According to ML-r2SCAN+rVV10 shifted to the HSE06 gap, monoclinic C12H12Br4La2 (C2/c) has an optical birefringence (λ → ∞) of 0.13.
At the ML-r²SCAN level, rhombohedral Fe3SnB (R-3m) shows a net magnetization of 0.10 μB/atom.
At the ML-r2SCAN+rVV10 shifted to the HSE06 gap level, rhombohedral YInSe2 (R3m) shows a direct absorption onset at α = 10 μm⁻¹ of 2.5 eV.
According to ML-r²SCAN, cubic GaCo2 (Fd-3m) has an average volume per atom of 12 Å3/atom.